In place of calculations or measurements, all entries below give a machine-learned model's estimate of what the named method would yield. Some random noise has been added.

Density functional theory with ML-predicted r2SCAN meta-GGA puts the relaxed work of separation (cost per unit area of detaching the film, with the impurity on the more favourable face) for the interface between Na(110) and N-terminated TaN(11-21) (ε-TaN type) containing 3.8e14 phosphorus atoms per square centimetre (remark: not checked against measurements) at 1.4 J m-2.
Here the binding energy of the complex for neutral defects (energy cost of separating the pair) for an As dopant on a Hf site adjacent to a Na interstitial defect in monoclinic HfO2 is given by ML-predicted HSE06 hybrid DFT as 2.55 eV.
The predicted stepwise interstitial binding energy for a single zirconium interstitial attached to a vacancy decorated with two Si on adjacent substitutional sites in diamond-cubic germanium (remark: all defects neutral), using ML-predicted HSE06 hybrid DFT, is about 2.89 eV.
In the ML-predicted HSE06 hybrid DFT description of an interstitial platinum atom neighboring an interstitial cobalt atom in sinoite (disilicon dinitride oxide), the complex binding energy (isolated defects minus complex) for neutral pair from neutral constituents is about 2.05 eV.
The ML-predicted HSE06 hybrid DFT number for the pairing energy (neutral defects, energy cost of separating the pair) of a Ba_Si-In_Si pair in beta-Si3N4 is about -0.1 eV.
The ML-predicted HSE06 hybrid DFT data give the binding energy E<sub>b</sub> for neutral defects (positive if bound) for a Mn–Ag defect pair (Mn<sub>i</sub>–Ag<sub>Si</sub>) in zinc-blende Si<sub>0.5</sub>Ge<sub>0.5</sub> (alloy in an ordered configuration) as 1.9 eV.
With ML-predicted r2SCAN meta-GGA, the solute segregation energy (energy with the dopant at its preferred interface site less that with it in the semiconductor) for the Mg_Si substitutional defect at an interface site in the Ti3Pd5/Si(110) stack (remark: an idealized interface) is about -2.7 eV.
If you need the work of separation after relaxation for molybdenum disilicide-structured MoSi2(001) coated with Pb(111), with hydrogen at 3.9 atoms per nm² at the boundary (remark: this method has passed no lab check, and failed one on pairs that react), ML-predicted r2SCAN+rVV10 gives 1.2 J m-2.
The ML-predicted r2SCAN meta-GGA data give the interface segregation energy (referenced to the dopant inside the semiconductor, negative if the best interface site attracts it) for vanadium at an interstitial site at the interface between a-Al0.6Si0.4O1.7 and Si(100) (remark: an idealized interface; a learned potential made the glass) as -0.17 eV.
The pair binding energy for neutral pair from neutral constituents (positive = bound) for an interstitial sodium atom complexed with a carbon dopant on a gallium site (Na_i–C_Ga) in CuAu-I ordered InGaAs2 (P-4m2, ordered alloy phase), according to ML-predicted HSE06 hybrid DFT, is 0.4 eV.
As for a vacancy of Hf next to Br on O's site in monoclinic HfO2 (P21/c), the E_bind (neutral pair from neutral constituents, isolated defects minus complex) with ML-predicted HSE06 hybrid DFT comes out at 6.91 eV.
If ML-predicted r2SCAN meta-GGA is used for the Mo/Si(111) heterointerface hosting sodium at an interstitial site (remark: an idealized interface), the resulting interface segregation energy (lowest-energy interface site minus semiconductor bulk site) is -0.97 eV.
When an interface between Ni3Si and SiGe(100) containing the S_i defect (remark: an idealized interface) is treated with ML-predicted r2SCAN meta-GGA, the dopant segregation energy (positive if the dopant prefers the semiconductor interior to every interface site) is about -3.4 eV.
